# Learned estimates of DFT results for known or invented materials

CuSnS₂ (R3̄m, No. 166)
functional: ML-r²SCAN
Young's modulus: 75 GPa

CaInGe₂Pt₁₂ (Pm, No. 6)
functional: ML-r²SCAN
Young's modulus: 160 GPa